Surrogate-model predictions

{"formula": "P63/mmc Nb2AlC(0001) on Pna21 ZnGeN2(100)", "xc": "estimated r2SCAN+rVV10", "remark": "this method failed a lab check: work of separation", "work of separation (WoS) [J/m^2]": 4.03}
{"formula": "tetragonal Fe2B(001) with a cubic ZrB12(110) overlayer", "xc": "estimated r2SCAN+rVV10", "work of separation (WoS) [J/m^2]": 4.73}
{"formula": "R-3m Y2C(0001) on R3m RbIO3(11-20)", "xc": "estimated r2SCAN+rVV10", "remark": "this method failed a lab check: work of separation", "work of separation (WoS) [J/m^2]": 6.07}
{"formula": "trigonal SrMg2Sb2(0001) with a trigonal Ag2BaS2(10-11) overlayer", "xc": "estimated r2SCAN+rVV10", "work of separation (WoS) [J/m^2]": 0.82}
{"formula": "α-GaGeTe(0001) with an InSe(0001) (P-6m2) overlayer", "xc": "estimated r2SCAN+rVV10", "work of separation (WoS) [J/m^2]": 0.25}
{"formula": "Zr-terminated CaZrO3(010)–CuZn(110) interface", "xc": "estimated r2SCAN+rVV10", "remark": "this method failed a lab check: a work of adhesion's change between two substrates", "interfacial cleavage energy [J/m^2]": 1.08}
{"formula": "tetragonal NbAs(101) with a rhombohedral Ni3Se2(01-12) overlayer", "xc": "estimated r2SCAN+rVV10", "work of separation (WoS) [J/m^2]": 2.2}
{"formula": "P4/mmm CuAu(001) on R-3m B6P(10-11)", "xc": "estimated r2SCAN+rVV10", "remark": "this method failed a lab check: work of separation", "work of separation (WoS) [J/m^2]": 2.95}
{"formula": "cubic AlP(111)B with an A15 Nb3Te(111) overlayer", "xc": "estimated r2SCAN+rVV10", "remark": "this method failed a lab check: work of separation", "work of separation (WoS) [J/m^2]": 2.91}
{"formula": "zinc-blende ZnTe(110) with an orthorhombic GdAlO3(100) overlayer", "xc": "estimated r2SCAN+rVV10", "work of separation (WoS) [J/m^2]": 0.42}
{"formula": "tetragonal Zr3GeO8(001) with an α-MoGe2(101) overlayer", "xc": "estimated r2SCAN+rVV10", "remark": "this method failed a lab check: work of separation", "work of separation (WoS) [J/m^2]": 1.32}
{"formula": "tetragonal Pd4S(100) with a cubic LaZn(110) overlayer", "xc": "estimated r2SCAN+rVV10", "work of separation (WoS) [J/m^2]": 3.56}
{"formula": "orthorhombic Pd2B(101) with a bcc Nb(110) overlayer", "xc": "estimated r2SCAN+rVV10", "work of separation (WoS) [J/m^2]": 4.17}
{"formula": "trigonal MgI2(0001) with a hexagonal BN(0001) overlayer", "xc": "estimated r2SCAN+rVV10", "work of separation (WoS) [J/m^2]": 0.27}
{"formula": "orthorhombic Ti6Ge5(110) with a cubic Laves phase HfMo2(111) overlayer", "xc": "estimated r2SCAN+rVV10", "work of separation (WoS) [J/m^2]": 4.53}
{"formula": "hexagonal Mo2GaC(10-12) with a delafossite PtCoO2(01-12) overlayer", "xc": "estimated r2SCAN+rVV10", "work of separation (WoS) [J/m^2]": 2.36}